Approximate values from a learned model for possibly hypothetical materials (not calculations):

SrMg4O5 in No. 63 was studied in ML-r2SCAN, where its isotopically pure average lattice thermal conductivity at 300 K (r2SCAN, BTE) equals 6.1 W/(m·K).
wurtz-stannite Cu2MnSiS4 (at 300 K) was studied in ML-r2SCAN+rVV10, where its monoisotopic lattice thermal conductivity equals 4.9 W/(m·K).
Sr2SiO4 (strontium orthosilicate) in No. 70 (at 300 K) was studied in ML-r2SCAN, where its monoisotopic lattice thermal conductivity equals 4.8 W/(m·K).
Rb3Y3Se4S2 in No. 63 (at 300 K) was studied in ML-r2SCAN+rVV10, where its monoisotopic lattice thermal conductivity equals 2.32 W/(m·K).
Na2ZnH4 in No. 62 (at 300 K) was studied in ML-r2SCAN, where its monoisotopic lattice thermal conductivity equals 2.11 W/(m·K).
Within ML-r2SCAN, LiLaS2 in P21/c (at 300 K) is found to have a monoisotopic lattice thermal conductivity of 1.91 W/(m·K).
BaLa2HgS5 in I4/mcm (at 300 K) was studied in ML-r2SCAN, where its monoisotopic lattice thermal conductivity equals 0.88 W/(m·K).
Within ML-r2SCAN, Bi2CdO4 in No. 141 (at 300 K) is found to have a monoisotopic lattice thermal conductivity of 2.44 W/(m·K).
Within ML-r2SCAN, La2Y4Cu3Ir3O18 in P-1 (at 300 K) is found to have a monoisotopic lattice thermal conductivity of 3.9 W/(m·K).
Ba3Sc4O9 in No. 6 (at 300 K) was studied in ML-r2SCAN, where its monoisotopic lattice thermal conductivity equals 2.36 W/(m·K).
ZnAl2As2S in Cmc21 (temperature: 300) was studied in ML-r2SCAN, where its isotopically pure average lattice thermal conductivity at 300 K (r2SCAN, BTE) equals 18.0 W/(m·K).
BaCaIn4As2P2 in No. 164 (at 300 K) was studied in ML-r2SCAN+rVV10, where its monoisotopic lattice thermal conductivity equals 5.1 W/(m·K).
Within ML-r2SCAN+U, BiCoVO5 in No. 2 (at 300 K) is found to have a monoisotopic lattice thermal conductivity of 3.20 W/(m·K).
BaYLuO4 in No. 1 (at 300 K) was studied in ML-r2SCAN, where its monoisotopic lattice thermal conductivity equals 2.97 W/(m·K).
NiAl2Te4 in No. 25 (temperature: 300) was studied in ML-r2SCAN+rVV10, where its isotopically pure average lattice thermal conductivity at 300 K (r2SCAN, BTE) equals 6.5 W/(m·K).
MnBeSe2 in No. 33 (at 300 K) was studied in ML-r2SCAN, where its monoisotopic lattice thermal conductivity equals 13.9 W/(m·K).
Within ML-r2SCAN+rVV10, Cs3LiSn4O6 in No. 166 (at 300 K) is found to have a monoisotopic lattice thermal conductivity of 1.67 W/(m·K).
SiRe2O6 in No. 162 (temperature: 300) was studied in ML-r2SCAN, where its isotopically pure average lattice thermal conductivity at 300 K (r2SCAN, BTE) equals 53 W/(m·K).
Within ML-r2SCAN, BaCa2Ti2H14 in I4/mmm (at 300 K) is found to have a monoisotopic lattice thermal conductivity of 8.2 W/(m·K).
BiGaGe2Te6 in No. 146 (at 300 K) was studied in ML-r2SCAN+rVV10, where its monoisotopic lattice thermal conductivity equals 1.33 W/(m·K).
Hg2MgTe3 in No. 9 (temperature: 300) was studied in ML-r2SCAN+rVV10, where its isotopically pure average lattice thermal conductivity at 300 K (r2SCAN, BTE) equals 0.46 W/(m·K).
Within ML-r2SCAN+rVV10, Bi2SiSe5 in No. 14 is found to have an isotopically pure average lattice thermal conductivity at 300 K (r2SCAN, BTE) of 0.55 W/(m·K).
Within ML-r2SCAN, BaPdMoO6 in No. 149 (at 300 K) is found to have a monoisotopic lattice thermal conductivity of 3.4 W/(m·K).
Within ML-r2SCAN+rVV10, Sr4Al2Sb2Se3 in No. 166 (temperature: 300) is found to have an isotopically pure average lattice thermal conductivity at 300 K (r2SCAN, BTE) of 4.9 W/(m·K).